Machine-learning estimates, not calculations

Formula; Symmetry; System; Theory; Remark; Result
θ-alumina; -; diffusion of the Fe(Al)-V(Al) complex, 2- charge state; ML-HSE06; -; migration barrier 2.8 eV
low quartz (silica); -; Ca(Si)–Zr(Si); estimated HSE06; -; pair binding energy for (Ca(Si)–Zr(Si))• from Ca(Si)• + Zr(Si)× (positive means attraction) 0.68 eV
fluorite-type calcium fluoride; -; diffusion of the Y(Ca)-V(Ca) complex, 1- charge state; surrogate r²SCAN; -; migration barrier 2.34 eV
HfSiO4; I41/amd; Cu on Si's site next to interstitial H; estimated HSE06; shallow levels aren't counted; (2-/4-) CTL above the VBM 6.37 eV